compound; symmetry; theory; least unscreened plasma energy over polarisations [eV]
tetragonal LaRh2P2; P4/nmm; ML-r2SCAN; 2.09
tetragonal LaIr4Se2; P4_2/mnm; ML-r2SCAN; 2.23